## BiRb3Sb2O6 [P-3m1, No. 164]
ML-r²SCAN with spin–orbit coupling results
r2SCAN band gap with spin-orbit coupling: 1.31 eV

## BaAl2S4 [I422]
ML-r²SCAN with spin–orbit coupling results
r2SCAN band gap with spin-orbit coupling: 4.21 eV